Surrogate-model predictions for real and hypothetical materials (not first-principles results)

Formula	Symmetry	Theory	Remark	Result
amorphous Hf45Cu42Si13 oxide	-	ML-r²SCAN	a learned potential made the glass	static relative permittivity 14.9
Co2SnGe	P-6m2	ML-r²SCAN	-	rigidity modulus 66 GPa